ML-r2SCAN gives AsK₂S₃Sc₆ (space group C2/m) a reflectance at 450 nm of 29 %.